Surrogate-model predictions

Fd-3m LuIr2(111) on P6/mmm FeSn(10-10) by ML-r2SCAN+rVV10 -> work of separation 3.3 J/m²
Fd-3m HfW2(111) on Fm-3m Pt(111) by ML-r2SCAN+rVV10 -> work of separation 6.3 J/m²
Ta<sub>2</sub>C(0001)/La<sub>2</sub>O<sub>2</sub>Se(0001) by ML-r2SCAN+rVV10 (remark: this method failed a lab check: work of separation) -> work of separation 1.7 J/m²
Mo<sub>5</sub>Si<sub>3</sub>(100)/Ag(110) by ML-r2SCAN+rVV10 -> work of separation 2.6 J/m²